Estimates, from a fitted model

# ML-estimated room-temperature thermal conductivity [W/(m K)]; ML-estimated formation energy [eV/atom]; ML-estimated linear thermal expansion coefficient [ppm/K]; ML-estimated volume per atom [Å³ per atom]
LuHO2: 4.24, -2.87, 10.1, 10.62
DyRuAs: 9.1, -0.99, 10.5, 18.48
Cu3NbS3.7Se0.3: 3.19, -0.70, 11.4, 20.4
ZnRbS2: 1.61, -1.13, 21.6, 26.4
MnCl: 2.65, -1.04, 25.9, 21.0
Ca3Gd2O6: 2.21, -3.50, 11.2, 14.69
MgEr1.92Pr0.08Se4: 2.10, -1.91, 8.1, 27.1
MgGeP2: 21.5, -0.41, 4.3, 21.9
TlBa2Br5 [I4/mcm, #140]: 0.498, -2.11, 29.1, 34.7
Y2Si2S7 [P43212, #96]: 1.66, -1.54, 9.1, 22.0
ZrCoAl: 10.9, -0.55, 10.6, 15.84
As0.1GaSb0.9: 12.1, -0.23, 6.5, 27.9
Te0.7Se0.3O2: 1.48, -1.01, 17.8, 14.79
Cu0.68Ag0.3InS1.97Se0.03: 1.85, -0.58, 7.6, 22.1
Er2Sm2Lu2Si6O21: 3.20, -3.55, 3.9, 12.85
CeOSbTe2: 0.73, -1.55, 16.6, 26.3